{"formula": "Nb3Ga2 on 4H-SiC(000-1)", "xc": "ML-r2SCAN with HSE06 band edges", "remark": "this method failed a lab check", "electron Schottky barrier [eV]": 1.66}
{"formula": "LaPd3 deposited on GaN(0001)", "xc": "ML-r2SCAN with HSE06 band edges", "remark": "this method failed a lab check", "electron Schottky barrier [eV]": 0.97}